These calculated values have been blurred a little, so none is exact

formula, symmetry, system, functional, remark, result
beta-Ga2O3, -, complex of lithium on the gallium site and lithium on the gallium site (LiGa–LiGa), approximate DFT-HSE06, the host may rearrange around Li_Ga–Li_Ga(+1), (0/+) charge transition level above the VBM 1.25 eV
bixbyite In2O3, Ia-3, complex of zinc on the indium site and germanium on the indium site (ZnIn–GeIn), approximate DFT-HSE06, -, E_bind for neutral pair from neutral constituents (energy released on pairing) 2.74 eV
α-Al2O3, R-3c, complex of zirconium on the aluminum site and silicon on the aluminum site (ZrAl–SiAl), approximate DFT-HSE06, some electrons of Si_Al–Zr_Al(-4) may be the host's own; some electrons of Si_Al(-3) may be the host's own, E_bind for (Si(Al)-Zr(Al))^4- formed from Si(Al)^3- + Zr(Al)^- (energy released on pairing) 1.95 eV
ordered Hf0.5Zr0.5O2, Pc, "complex of a vacant oxygen site and scandium on the hafnium site (VO–ScHf), an ordered alloy", approximate DFT-HSE06, -, E_bind for neutral pair from neutral constituents (energy released on pairing) 3.97 eV
4H-SiC, P6_3mc, complex of a vacant silicon site and gallium on the silicon site (VSi–GaSi), approximate DFT-HSE06, Ga_Si–v_Si(+1) can rearrange into a lower defect; Ga_Si–v_Si(0) can rearrange into a lower defect; Ga_Si–v_Si can rearrange into a lower defect; at or just beyond a band edge in HSE06, (0/+) charge transition level above the VBM -0.2 eV
ferroelectric orthorhombic HfO2, -, lanthanum on the hafnium site (LaHf), approximate DFT-HSE06, the host may rearrange around La_Hf(+1); the host may rearrange around La_Hf(+2), (+/2+) charge transition level above the VBM 0.14 eV
wurtzite ZnO, P6_3mc, "interstitial tantalum diffusion, +3 charge state", approximate DFT-r2SCAN, "In r2SCAN a form with the displaced host atom further from the guest, or the host further rearranged, lies up to 0.6 eV below the lowest compact form; In r2SCAN, at the highest saddle, a mostly filled level lies 0.18 eV above the host's conduction edge, so with that method's gap the defect may not hold this charge there", migration barrier in the (0 0 1) plane 1.69 eV
α-quartz SiO2, P3221, Zr on Si's site next to interstitial Cu, approximate DFT-HSE06, -, E_bind for neutral pair from neutral constituents (energy released on pairing) 0.39 eV